Surrogate-model predictions

At the ML-predicted HSE level, Hf on Al's site next to Mn on Al's site in wurtzite AlN [P63mc] shows a binding energy (positive if they attract) (Hf_Al(+1) + Mn_Al(-1) → Hf_Al–Mn_Al(0)) of 0.75 eV. At the estimated HSE level, a nearest-neighbor Si_{Al}–C_{Al} pair in θ-Al2O3 shows a binding energy (positive if they attract) (Fermi level at the conduction band's bottom) of 1.58 eV. According to ML-HSE, a nearest-neighbor Ge_{i}–P_{Ge} pair in zincblende Si0.5Ge0.5 [F-43m] (modeled as an ordered alloy) has a binding energy (positive if they attract) (between neutral defects) of 0.75 eV. According to ML-predicted HSE, a nearest-neighbor Cu_{i}–Te_{Ge} pair in Ge-I has a binding energy (positive if they attract) (Te_Ge(+2) + Cu_i(+1) + 2 e⁻ → Te_Ge–Cu_i(+1)) of 0.01 eV. At the ML-HSE level, a nearest-neighbor K_{i}–Hf_{O} pair in baddeleyite-type HfO2 shows a binding energy (positive if they attract) (Fermi level at mid-gap) of -0.49 eV. According to ML-HSE, a nearest-neighbor Y_{Si}–O_{N} pair in β-Si3N4 has a binding energy (positive if they attract) (O_N(+1) + Y_Si(0) → O_N–Y_Si(+1)) of 1.26 eV. At the ML-estimated HSE level, a nearest-neighbor Cl_{i}–Na_{Ga} pair in wurtzite GaN [P6_3mc] shows a binding energy (positive if they attract) (Na_Ga(-2) + Cl_i(+1) → Na_Ga–Cl_i(-1)) of 1.85 eV. According to estimated HSE, a nearest-neighbor Ti_{In}–Sb_{In} pair in zincblende InP [F-43m] has a binding energy (positive if they attract) (Fermi level at the conduction band's bottom) of 0.17 eV. According to surrogate HSE, a nearest-neighbor Sb_{Si}–O_{C} pair in 4H-SiC has a binding energy (positive if they attract) (between neutral defects) of 1.73 eV. At the ML-predicted HSE level, Ga on Zn's site next to Mg on Zn's site in wurtzite ZnO [P63mc] shows a binding energy (positive if they attract) (Fermi level at the conduction band's bottom) of -0.02 eV. At the surrogate HSE level, Al on Mg's site next to interstitial K in MgO [Fm-3m] shows a binding energy (positive if they attract) (Fermi level at the conduction band's bottom) of 0.06 eV. According to estimated HSE, a nearest-neighbor Mn_{i}–K_{i} pair in hexagonal BN has a binding energy (positive if they attract) (between neutral defects) of 1.91 eV. At the surrogate HSE level, a nearest-neighbor Cr_{i}–V_{O} pair in β-Ga2O3 [C2/m] shows a binding energy (positive if they attract) (v_O(0) + Cr_i(0) → v_O–Cr_i(0)) of 0.75 eV. According to ML-estimated HSE, a nearest-neighbor Ta_{W}–Se_{W} pair in 2H-WSe2 has a binding energy (positive if they attract) (Se_W(-1) + Ta_W(-1) → Se_W–Ta_W(-2)) of -0.27 eV. According to surrogate HSE, a nearest-neighbor I_{O}–Ge_{Sn} pair in rutile SnO2 [P4_2/mnm] has a binding energy (positive if they attract) (between neutral defects) of 0.46 eV. At the estimated HSE level, a nearest-neighbor H_{i}–Ti_{Ga} pair in zincblende GaAs [F-43m] shows a binding energy (positive if they attract) (Ti_Ga(+1) + H_i(+1) → Ti_Ga–H_i(+2)) of -0.18 eV. According to ML-HSE, a nearest-neighbor Zr_{O}–La_{Zr} pair in monoclinic ZrO2 [P2_1/c] has a binding energy (positive if they attract) (La_Zr(-1) + Zr_O(+2) → La_Zr–Zr_O(+1)) of 1.18 eV. At the ML-estimated HSE level, a nearest-neighbor Ni_{i}–Ti_{In} pair in bixbyite In2O3 shows a binding energy (positive if they attract) (between neutral defects) of 0.19 eV. According to ML-HSE, a nearest-neighbor Zn_{Ca}–Sr_{Ca} pair in cubic CaF2 has a binding energy (positive if they attract) (between neutral defects) of 0.27 eV. At the ML-predicted HSE level, a nearest-neighbor Cr_{i}–Ru_{C} pair in cubic diamond (C) shows a binding energy (positive if they attract) (Ru_C(+2) + Cr_i(+2) → Ru_C–Cr_i(+4)) of -1.92 eV. According to estimated HSE, a nearest-neighbor Li_{Zn}–Ga_{Zn} pair in sphalerite ZnSe has a binding energy (positive if they attract) (Ga_Zn(+1) + Li_Zn(-1) → Ga_Zn–Li_Zn(0)) of 0.44 eV. At the ML-predicted HSE level, Al on Zn's site next to O on S's site in zinc-blende ZnS [F-43m] shows a binding energy (positive if they attract) (Fermi level at mid-gap) of 0.2 eV. According to ML-HSE, a nearest-neighbor N_{i}–Hf_{Si} pair in α-quartz SiO2 [P3_221] has a binding energy (positive if they attract) (Fermi level at the conduction band's bottom) of 0.6 eV. According to ML-HSE, As on Sc's site next to a vacancy of Sc in cubic Sc2O3 [Ia-3] has a binding energy (positive if they attract) (between neutral defects) of 3.79 eV.